Estimated by a model fitted to DFT

We ran ML-estimated HSE06 on F on O's site next to interstitial Na in α-quartz SiO2 [P3221] and found that its complex binding energy for E_F at midgap (positive means attraction) is -0.87 eV.

When antisite silicon on the carbon sublattice neighboring a chlorine interstitial defect in 4H-silicon carbide is calculated with surrogate HSE06, the complex binding energy for (Si_C–Cl_i)^{••} formed from Si_C^{•} + Cl_i^{•} (positive means attraction) is 0.7 eV.

We ran ML-estimated HSE06 on carbon replacing aluminum neighboring lanthanum replacing aluminum in AlN (aluminum nitride) and found that its complex binding energy for (C_Al–La_Al)^{•} formed from C_Al^{•} + La_Al^{×} (positive means attraction) is 0.82 eV.

We ran surrogate HSE06 on Cd on Hf's site next to Nb on Hf's site in monoclinic HfO2 [P21/c] and found that its complex binding energy for (Cd_Hf–Nb_Hf)^{•} formed from Cd_Hf^{×} + Nb_Hf^{•} (positive means attraction) is 0.23 eV.

We ran ML-predicted HSE06 on a fluorine interstitial defect neighboring a native nitrogen interstitial in GaN (gallium(III) nitride) and found that its complex binding energy for (F_i–N_i)^{×} formed from F_i′ + N_i^{•} (positive means attraction) is 1.08 eV.

We ran surrogate HSE06 on boron replacing aluminum neighboring zirconium replacing aluminum in α-aluminum oxide and found that its complex binding energy for neutral defects (positive means attraction) is 0.68 eV.

When a zirconium vacancy neighboring an iron interstitial defect in monoclinic zirconium dioxide is calculated with ML-estimated HSE06, the complex binding energy for (V_Zr–Fe_i)′ formed from V_Zr′′ + Fe_i^{•} (positive means attraction) is 4.6 eV.

When beryllium replacing hafnium neighboring yttrium replacing zirconium in ordered Hf0.5Zr0.5O2 [#7] (alloy with ordered site occupancy) is calculated with ML-HSE06, the complex binding energy for (Be_Hf–Y_Zr)′ formed from Be_Hf^{×} + Y_Zr′ (positive means attraction) is 1.03 eV.

We ran surrogate HSE06 on Nb on Ga's site next to interstitial Mn in beta-Ga2O3 [C2/m] and found that its complex binding energy for (Nb_Ga–Mn_i)^{•} formed from Nb_Ga^{•} + Mn_i^{×} (positive means attraction) is 0.44 eV.

When a copper interstitial defect neighboring a fluorine interstitial defect in Si (silicon) is calculated with estimated HSE06, the complex binding energy for E_F at the VBM (positive means attraction) is -0.2 eV.